Estimated by a model fitted to DFT

ML-predicted r²SCAN+rVV10 predicts that GaF3(01-12) (R-3c) on K2Te(110) (Fm-3m) has a work of separation of 0.56 J/m².
ML-predicted r²SCAN+rVV10 gives Bi2OS2(001) (P4/nmm) on SiC(110) (F-43m) a work of separation of 1.32 J/m².
ML-predicted r²SCAN+rVV10 predicts that Ta3N5(011) (pseudobrookite type) covered by Hf(0001) (remark: this method failed its lab check) has a work of separation of 3.42 J/m².
ML-predicted r²SCAN+rVV10 gives RuO2(110) (P42/mnm) on RuTe2(100) (Pa-3) (remark: this method failed a lab check: work of separation) a work of separation of 1.53 J/m².
ML-predicted r²SCAN+rVV10 predicts that CuZn(110) on MoO2(010) (tugarinovite structure) (remark: this method has passed no lab check, and failed one on pairs that react) has a work of separation of 0.9 J/m².
ML-predicted r²SCAN+rVV10 gives P63/mmc Cr2AlC(10-10) on P-3m1 SiTe2(0001) a work of separation of 1.18 J/m².
ML-predicted r²SCAN+rVV10 predicts that LuMg(111) (Pm-3m) on HfB12(111) (Fm-3m) has a work of separation of 4.74 J/m².
ML-predicted r²SCAN+rVV10 gives ScGe2(021) (Cmcm) on SrZrO3(001) (Pnma) (remark: this method failed a lab check: work of separation) a work of separation of 1.13 J/m².
ML-predicted r²SCAN+rVV10 predicts that Pm-3m LuPd(110) on P63/mmc Ti(10-11) has a work of separation of 3.04 J/m².
ML-predicted r²SCAN+rVV10 gives BaCl2(100) (Pnma) on SnTe(100) (Fm-3m) a work of separation of 0.42 J/m².
ML-predicted r²SCAN+rVV10 gives LaRh(010) (Cmcm) on Pd20Te7(11-20) (R-3) a work of separation of 2.27 J/m².
ML-predicted r²SCAN+rVV10 predicts that TiSi(110) (FeB type) covered by TiN(001) (remark: this method has passed no lab check, and failed one on pairs that react) has a work of separation of 1.78 J/m².